{"compound": "trigonal Co5Al4Ge2", "space_group": "P-3m1", "method": "ML-DFT (r2SCAN)", "electron-phonon resistivity at 300 K [μΩ·cm]": 10.4}
{"compound": "trigonal Mn2Cr2FeNiPd16", "space_group": "P-3m1", "system": "palladium diffusing interstitially, path: the easiest", "method": "ML-r2SCAN on a learned potential's paths", "migration barrier [eV]": 0.44}
{"compound": "P63/mmc K3Bi(10-10) on Fm-3m HfO2(111)", "method": "ML-r2SCAN+rVV10 with HSE06 band edges", "valence-band offset (K3Bi minus HfO2) [eV]": 4.81}
{"compound": "epidote (Ca2FeAl2Si3O12(OH))", "system": "neutral V_O, O-rich", "method": "ML-r2SCAN+U", "formation energy [eV]": 3.66}
{"compound": "orthorhombic BaSr2Cu12O15", "space_group": "Pmn2_1", "system": "evaluated at temperature T = 300 K", "method": "ML-DFT (r2SCAN)", "κ_lat without phonon-isotope scattering [W/mK]": 3.01}
{"compound": "orthorhombic Ba7P4WO2", "space_group": "Cmc2_1", "system": "O_P", "method": "ML-r2SCAN+rVV10 with HSE06 band edges", "remark": "further charges may be stable", "E(+1/0) - E_VBM [eV]": 0.58}
{"compound": "monoclinic ErSc2In3Se6", "space_group": "C2/m", "method": "ML-r2SCAN+rVV10", "shear modulus G [GPa]": 26.5}
{"compound": "hexagonal Ca6ScN5", "space_group": "P6_3/mcm", "method": "ML-DFT (r2SCAN)", "static relative permittivity": 17.2}
{"compound": "CdS2", "space_group": "I4122", "method": "ML-DFT (r2SCAN)", "shear modulus G [GPa]": 21.0}
{"compound": "Re7B4C4", "space_group": "Immm", "method": "ML-DFT (r2SCAN)", "electron-phonon resistivity at 300 K [μΩ·cm]": 18.2}
{"compound": "tetragonal SrMg24Zn3Ni4O32", "space_group": "I4/mmm", "method": "ML-r2SCAN+U", "B_0 [GPa]": 167}
{"compound": "monoclinic Zn5Co4Ni24Pd3", "space_group": "C2/m", "method": "ML-DFT (r2SCAN)", "formation enthalpy [eV per atom]": -0.05}
{"compound": "hexagonal Mn3InC2", "space_group": "P6_3/mmc", "system": "(10-12) facet", "method": "ML-DFT (r2SCAN)", "E_ads of HCOO (r2SCAN) [eV]": -2.14}
{"compound": "amorphous Si60S40", "method": "ML-r2SCAN+rVV10", "remark": "a learned potential made the glass", "Young's modulus E [GPa]": 43.8}
{"compound": "In0.5Al0.5As0.6875Sb0.3125/Al0.75In0.25As heterojunction on a (001) InP substrate", "method": "ML-HSE06 + SOC", "remark": "this method failed a lab check", "valence-band offset (In0.5Al0.5As0.6875Sb0.3125 minus In0.25Al0.75As) [eV]": 0.51}
{"compound": "rhombohedral Ni3Se2 (10-11) on top of TiO2 (100) (P4_2/mnm)", "method": "ML-r2SCAN+rVV10", "remark": "this method failed a lab check", "work of separation [J/m2]": 0.44}
{"compound": "trigonal GeSeS", "space_group": "P-3m1", "system": "(0001) facet, from the bulk band edges", "method": "ML-r2SCAN+rVV10", "ionization energy [eV]": 6.06}
{"compound": "La2Ni4GaSi3", "space_group": "P-4m2", "system": "(112) surface", "method": "ML-RPBE", "E_ads(H) from RPBE [eV]": -0.48}
{"compound": "amorphous Sb14As14Te51Se21", "method": "an ML model of a learned potential", "density (d) [g/cm³]": 5.47}
{"compound": "rhombohedral Zr2NiAl3", "space_group": "R-3m", "system": "(11-20) facet", "method": "ML-r2SCAN+rVV10", "workfunction [eV]": 4.27}
{"compound": "hexagonal ordered Ca0.5Sr0.5Ni", "space_group": "P6_3mc", "method": "ML-r2SCAN+rVV10", "B_0 [GPa]": 33.0}
{"compound": "rhombohedral SrYSbTePd2", "space_group": "R3", "method": "ML-hybrid DFT (HSE06)", "high-frequency dielectric constant": 13.0}
{"compound": "cubic ScB26P27", "space_group": "F-43m", "system": "(110) facet", "method": "ML-DFT (r2SCAN)", "specific surface energy [J/m2]": 1.91}
{"compound": "tetragonal SrNd2ZnO5", "space_group": "I4/mcm", "method": "ML-DFT (r2SCAN)", "conduction-band effective mass [m₀]": 0.77}